# Learned estimates of DFT results for materials that may not exist (not calculations)

When CuFe4Pd3 [P63mc] is calculated with ML-r2SCAN, the unscreened plasma frequency is 5.7 eV. We ran ML-r2SCAN on La3Ir4Zn4 [P-1] and found that its unscreened plasma frequency is 2.5 eV. When Li12In9Mo2Pt27 [Pmm2] is calculated with ML-r2SCAN, the unscreened plasma frequency is 3.1 eV. When GdNi3 [P63/mmc] is calculated with ML-r2SCAN, the unscreened plasma frequency is 2.9 eV. We ran ML-r2SCAN on V48InFe7RuRh7 [R-3] and found that its unscreened plasma frequency is 2.5 eV. We ran ML-r2SCAN on TiFePdPt [Pmmm] and found that its unscreened plasma frequency is 4.0 eV. We ran ML-r2SCAN on Mg2ZnSe [R-3m] and found that its unscreened plasma frequency is 4.4 eV. When PuPt [Cmcm] is calculated with ML-r2SCAN, the unscreened plasma frequency is 3.4 eV.